Estimated by a model fitted to DFT

Crystal, Theory, Work of separation [J/m²]
Fm-3m LaSb(100) on Pm-3m Pd3Sn(100), estimated r²SCAN+rVV10, 2.4
P63/mmc Ti3AlC2(0001) on P63/mmc Ta2AlC(0001), estimated r²SCAN+rVV10, 5.5
Cu3Au(100) (Pm-3m) deposited on PdCu3(111) (Pm-3m), estimated r²SCAN+rVV10, 3.5
TaNi3(010) (Pmmn) deposited on MoO2(10-1) (P21/c), estimated r²SCAN+rVV10, 2.8